# ML estimates (not first-principles results)

Calculations on P42/mnm RuO2(101) on R-3m RbSmS2(10-14) with ML-r²SCAN+rVV10 with HSE06 band edges (remark: this method failed a lab check; 4f levels left out) yield a φBn of 1.86 eV.

With ML-r²SCAN+rVV10 with HSE06 band edges, we obtain for the TbMg (100) (Pm-3m)/SrBi2Ta2O9 (100) (Cmc2_1) interface (remark: this method failed a lab check; 4f levels left out) a φBn of 0.67 eV.

Calculations on P6/mmm YCu5(10-10) on I4mm Pb2ZrTiO6(110) [perovskite (100)] with ML-r²SCAN+rVV10 with HSE06 band edges (remark: this method failed a lab check) yield a φBn of 0.26 eV.

With ML-r²SCAN+rVV10 with HSE06 band edges, we obtain for the MgB2 (0001) (P6/mmm)/Y2MoO6 (100) (C2/c) interface (remark: this method failed a lab check) a φBn of 0.40 eV.